All results below come from a machine-learned surrogate that estimates what the named method would give; none is a calculation or measurement. Some random noise has been added.

Q: What is the surrogate r²SCAN relaxed work of adhesion for an interface holding O at 1/4 monolayer coverage between Sn(100) and SnO2(101) (remark: not checked against measurements)? A: about 1.2 J/m².
The surrogate r²SCAN number for the relaxed work of adhesion of the interface between Ag(001) and Mo2C(111) containing C at 2.0 atoms per nm² (remark: not checked against measurements) is about 1.9 J/m².
We report the surrogate r²SCAN+rVV10 impurity-modified work of separation for Sc2O3(110) covered first with 10.3 atoms/nm² of Ti and then with Sb(0001) (remark: this method failed a lab check: a work of adhesion's change between two substrates) as 0.6 J/m².
Applied to a layer of Zn(0001) on a substrate of LaScO3(100) with H at a coverage of 0.14 ML sandwiched between them (remark: not checked against measurements), surrogate r²SCAN gives the relaxed separation energy per unit area as about 0.7 J/m².
We consider Au(111) on YOF(0001) with 3/4 ML of F where the two meet (remark: not checked against measurements), for which the surrogate r²SCAN relaxed film-substrate work of separation is about 0.8 J/m².
Surrogate r²SCAN predicts the relaxed work of separation (impurity left on the energetically preferred surface) for the interface between Co(0001) and SrO-terminated SrTiO3(001) containing an amount of Cl equivalent to 0.20 ML (remark: not checked against measurements) to be about 0.3 J/m².
The surrogate r²SCAN+rVV10 prediction for the work of separation (relaxed separated slabs minus the joined interface, per unit area, with the impurity on its preferred side) of the Au(111)-on-WO3(001) interface carrying H at 3/4 monolayer coverage (remark: this method failed a lab check: a work of adhesion's change between two substrates) is 0.3 J/m².
The relaxed work of separation (cost per unit area of detaching the film, with the impurity on the more favourable face) for In(101) on TiSi(210) with Al impurities at 3.4e14 cm⁻² between them (remark: this method has passed no lab check, and failed one on pairs that react), according to surrogate r²SCAN+rVV10, is 1.59 J/m².
Result for Au(111)/W2C(111) with B at a dose of 3.1e14 cm^-2 between film and substrate (remark: not checked against measurements), surrogate r²SCAN level, separation energy per unit area (after relaxation, impurity kept on the side that minimizes the energy): about 2.14 J/m².
